{"formula": "orthorhombic KEr₂CuSe₄", "sg": "Cmcm", "xc": "ML-DFT (r2SCAN)", "remark": "4f levels left out", "pressure coefficient of the band gap dE_g/dP [meV/GPa]": -42}